Output of a DFT surrogate for possibly hypothetical materials (not first-principles results).

When CrTaAs2 (P-3m1) is calculated with ML-r2SCAN, the bulk modulus of elasticity is 129 GPa.